Estimated by a model fitted to DFT

* film of Pb(111) on Ba₄As₂O(001): estimated r2SCAN+rVV10 (remark: this method failed a lab check: work of separation) ideal work of separation 0.9 J/m^2